Machine-learning estimates, not calculations

With ML-estimated r²SCAN+rVV10, we obtain for a ZrIr$_{3}$(111)/WTe$_{2}$(001) stack a work of separation of 1.49 J/m².
With ML-estimated r²SCAN+rVV10, we obtain for an Au(110)/Sb$_{2}$Te$_{3}$(0001) stack (remark: this method failed a lab check: work of separation) a work of separation of 0.97 J/m².
With ML-estimated r²SCAN+rVV10, we obtain for an YB$_{2}$(10$\bar{1}$0)/KBiS$_{2}$(11$\bar{2}$0) stack (remark: this method failed a lab check: work of separation) a work of separation of 1.58 J/m².
With ML-estimated r²SCAN+rVV10, we obtain for an Os(10$\bar{1}$0)/hexagonal CdSe(10$\bar{1}$0) stack (remark: this method failed a lab check: work of separation) a work of separation of 1.81 J/m².
Calculations on the NiSi$_{2}$(111)/Ni(111) interface with ML-estimated r²SCAN+rVV10 (remark: this method has passed no lab check, and failed one on pairs that react) yield a work of separation of 3.99 J/m².
With ML-estimated r²SCAN+rVV10, we obtain for an Y$_{2}$C(10$\bar{1}$4)/CaAl$_{4}$O$_{7}$(110) stack (remark: this method failed a lab check: work of separation) a work of separation of 2.26 J/m².
Calculations on an YPt$_{2}$(111)/NbTe$_{2}$(20$\bar{1}$) stack with ML-estimated r²SCAN+rVV10 yield a work of separation of 1.84 J/m².
With ML-estimated r²SCAN+rVV10, we obtain for a TiW(111) [bcc (111)]/CuTe(001) stack a work of separation of 2.46 J/m².
With ML-estimated r²SCAN+rVV10, we obtain for a SrGa$_{4}$(101)/Ti$_{5}$Al$_{2}$C$_{3}$(0001) stack a work of separation of 3.28 J/m².
With ML-estimated r²SCAN+rVV10, we obtain for an Ag(111)/NiAs(10$\bar{1}$0) stack a work of separation of 1.58 J/m².
Calculations on P63/mmc V2GaC(10-10) on P-3m1 BaMg2P2(10-11) with ML-estimated r²SCAN+rVV10 (remark: this method failed a lab check: work of separation) yield a work of separation of 1.06 J/m².
With ML-estimated r²SCAN+rVV10, we obtain for the WO$_{3}$(001)/Be(0001) interface (remark: this method failed a lab check: a work of adhesion's change between two substrates) a work of separation of 1.53 J/m².